Machine-learning estimates for known or invented materials (not first-principles results):

| compound | method | remark | hole barrier [eV] |
|---|---|---|---|
| CoAl(110) (Pm-3m) deposited on CdAs2(100) (I4122) | ML-r2SCAN+rVV10 with HSE06 band edges | this method failed a lab check | 0.83 |
| Au(100) (Fm-3m) deposited on SrNiF6(11-20) (R-3m) | ML-r2SCAN+rVV10 with HSE06 band edges | this method failed a lab check | 3.37 |
| V(110) (Im-3m) deposited on Pb2OClF(001) (Cmme) | ML-r2SCAN+rVV10 with HSE06 band edges | this method failed a lab check | 2.71 |
| TiW(110) (Fd-3m) [bcc (110)] deposited on InF3(01-12) (R-3c) | ML-r2SCAN+rVV10 with HSE06 band edges | this method failed a lab check | 6.16 |
| Fm-3m Ir(110) on Pnma Ba3GeO(010) | ML-r2SCAN+rVV10 with HSE06 band edges | this method failed a lab check | -0.25 |
| YSi(010) (Cmcm) deposited on AgAlS2(101) (I-42d) | ML-r2SCAN+rVV10 with HSE06 band edges | this method failed a lab check | 2.27 |
| Ni(100) (Fm-3m) deposited on K2PdS2(013) (Immm), fit 2 | ML-r2SCAN+rVV10 with HSE06 band edges | this method failed a lab check | 1.85 |
| CoPt(100) (P4/mmm) deposited on SiS2(110) (Ibam) | ML-r2SCAN+rVV10 with HSE06 band edges | this method failed a lab check | 2.35 |
| Co2MnGe(100) (Fm-3m) deposited on GeAsSe(001) (Pnna) | ML-r2SCAN+rVV10 with HSE06 band edges | this method failed a lab check | 1.01 |
| Ni2Ge(001) (Pnma) deposited on MgCN2(01-12) (R-3m) | ML-r2SCAN+rVV10 with HSE06 band edges | this method failed a lab check | 2.51 |
| Fm-3m TiN(100) on P63/mmc SrCuAs(0001) | ML-r2SCAN+rVV10 with HSE06 band edges | this method failed a lab check | -0.32 |
| Fd-3m LuIr2(111) on R-3m KNdTe2(10-14), fit 2 | ML-r2SCAN+rVV10 with HSE06 band edges | this method failed a lab check; 4f levels left out | 1.15 |
| NiB(010) (Cmcm) deposited on AlGa3N4(010) (Cm) [wurtzite (11-20)] | ML-r2SCAN+rVV10 with HSE06 band edges | this method failed a lab check | 2.04 |
| Zr2InN(0001) (P63/mmc) deposited on AgGaSe2(101) (I-42d) | ML-r2SCAN+rVV10 with HSE06 band edges | this method failed a lab check | 1.14 |
| Fm-3m ZrN(100) on Pmc21 ScAlN2(110) [wurtzite (10-10)], fit 2 | ML-r2SCAN+rVV10 with HSE06 band edges | this method failed a lab check | 2.95 |
| Ag(110) (Fm-3m) deposited on SrSe(100) (Fm-3m) | ML-r2SCAN+rVV10 with HSE06 band edges | this method failed a lab check | 1.99 |
| TiC(100) (Fm-3m) deposited on CuI(10-10) (P63mc) | ML-r2SCAN+rVV10 with HSE06 band edges | this method failed a lab check | 0.58 |
| Ta(110) (Im-3m) deposited on Sr4P2O(101) (I4/mmm), fit 2 | ML-r2SCAN+rVV10 with HSE06 band edges | this method failed a lab check | 1.93 |
| Pm-3m PrHg(110) on Fm-3m GeTe(110) | ML-r2SCAN+rVV10 with HSE06 band edges | this method failed a lab check; 4f levels left out | 0.02 |
| Cu(110) (Fm-3m) deposited on AlAs(110) (F-43m) | ML-r2SCAN+rVV10 with HSE06 band edges | this method failed a lab check | 1.06 |
| R32 Ni3Se2(01-12) on P63/mmc InGaO3(10-12) | ML-r2SCAN+rVV10 with HSE06 band edges | this method failed a lab check | 3.28 |
| V2AlC(10-10) (P63/mmc) deposited on CaSnF6(11-20) (R-3) | ML-r2SCAN+rVV10 with HSE06 band edges | this method failed a lab check | 7.24 |
| P6/mmm YCu5(10-10) on C2/m As2Te3(001) | ML-r2SCAN+rVV10 with HSE06 band edges | this method failed a lab check | 0.48 |
| Im-3m K(110) on R3m InSe(0001) | ML-r2SCAN+rVV10 with HSE06 band edges | this method failed a lab check | 1.09 |